Estimates for ideal, clean interfaces

* YMg(110) on top of Nb5Se4(110): ML-r2SCAN+rVV10 work of separation 1.81 J/m²
* Ti5Al2C3(0001) on top of Ba2NF(01-12): ML-r2SCAN+rVV10 (remark: this method failed a lab check: work of separation) work of separation 0.68 J/m²
* Pm-3m CsPbF3(100) on I41/amd TbAsO4(110): ML-r2SCAN+rVV10 work of separation 0.76 J/m²
* Ti3B4(001) on top of copper(100): ML-r2SCAN+rVV10 work of separation 3.13 J/m²
* YGe(001) on top of strontium pyroniobate (010): ML-r2SCAN+rVV10 (remark: this method failed a lab check: work of separation) work of separation 1.25 J/m²
* zinc aluminum telluride (100) on top of copper aluminum ditelluride (001): ML-r2SCAN+rVV10 work of separation 1.43 J/m²
* titanium(0001) on top of calcium sulfide (100): ML-r2SCAN+rVV10 (remark: this method failed a lab check: work of separation) work of separation 1.28 J/m²
* Ta3B2(111) on top of CaIn2P2(0001): ML-r2SCAN+rVV10 (remark: this method failed a lab check: work of separation) work of separation 2.66 J/m²
* Ti3B4(001) on top of tantalum diboride (0001): ML-r2SCAN+rVV10 work of separation 4.26 J/m²
* Sr(001) on TiAl-ended Ti3AlC(111) (antiperovskite structure): ML-r2SCAN+rVV10 (remark: this method has passed no lab check, and failed one on pairs that react) work of separation 1.68 J/m²
* strontium metaniobate (010) on top of bismuth oxyfluoride (001): ML-r2SCAN+rVV10 work of separation 0.94 J/m²
* ScPd3(111) on top of Co2AlSi2(01-11): ML-r2SCAN+rVV10 work of separation 3.15 J/m²